Task: estimate the ML-r²SCAN result for K6Ir2O9 (P2).
Answer: CBM effective mass 18.6 m₀

Q: What does ML-r²SCAN give for TmIrH6 (R-3m)?
A: The CBM effective mass is 0.53 m₀.

Task: estimate the ML-r²SCAN result for BaCa2O3 (Pnma).
Answer: CBM effective mass 0.65 m₀

Q: What does ML-r2SCAN+rVV10 give for KAgPaTe3 (Cmcm)?
A: The CBM effective mass is 8.2 m₀.

Task: estimate the ML-r²SCAN result for KRb5MgCd4O8 (P4/mmm).
Answer: CBM effective mass 0.48 m₀

Task: estimate the ML-r²SCAN result for B11C3N10 (P21).
Answer: CBM effective mass 1.43 m₀

Task: estimate the ML-r²SCAN result for Ge7AsF32 (I-43m).
Answer: CBM effective mass 6.7 m₀

Q: What does ML-HSE give for Al6In2PdO18 (Cm)?
A: The CBM effective mass is 7.5 m₀.

Q: What does ML-r2SCAN+rVV10 give for Dy4Tm2Br3Cl6 (P2)?
A: The CBM effective mass is 1.76 m₀.

Q: What does ML-r²SCAN give for phase II CsNO3?
A: The CBM effective mass is 6.6 m₀.

Task: estimate the ML-r2SCAN+rVV10 result for Tl4CePu3Te8 (R-3m).
Answer: CBM effective mass 14.3 m₀

Task: estimate the ML-r2SCAN+rVV10 result for Sr4AsNTe (Cmcm).
Answer: CBM effective mass 0.33 m₀

Q: What does ML-r2SCAN+rVV10 give for C10H16O6 (C2/c)?
A: The CBM effective mass is 3.8 m₀.

Q: What does ML-r2SCAN+rVV10 give for MgIn7Bi4Ir9S31 (Pnc2)?
A: The CBM effective mass is 0.74 m₀.

Task: estimate the ML-r²SCAN result for In2GeF6 (Fm-3m).
Answer: CBM effective mass 0.60 m₀

Task: estimate the ML-r²SCAN result for Na2BiScS4 (P2/m).
Answer: CBM effective mass 0.77 m₀